Estimated by a model fitted to DFT

Crystal & Space group & System & Method & Remark & (1+/2+) defect level above the top of the valence band [eV] \\
\hline
o-hafnium(IV) oxide & Pca21 & nearest-neighbor V_O–Fe_Hf pair & ML-HSE06 & shallow levels aren't counted & 1.04 \\